Neural-network predictions for materials that may not exist (not calculations):

compound; space group; functional; specific surface energy [J m-2]
W₇ReSi₄(20-1) slab; C2; ML-r2SCAN; 2.66
La₂₀In₉Au₃(001) slab; P4/nmm; ML-r2SCAN; 0.80